# A fitted model's guesses

ML-r2SCAN+rVV10 run on C2H8Br3CuNO in P1 finished: G-modulus = 6.4 GPa
ML-r2SCAN, quasi-harmonic to first order run on Sn3N4 in R-3m finished: r²SCAN orientation-averaged coefficient of linear thermal expansion at 300 K = 5.5 10⁻⁶/K
ML-DFT-HSE06 run on Ca2Nb2O7 in Cmc21, (010) surface, from the bulk band edges finished: ionization energy = 7.74 eV
ML-DFT-r2SCAN run on Ac2Ba2SSe2Sn in Pmma finished: G-modulus = 26.7 GPa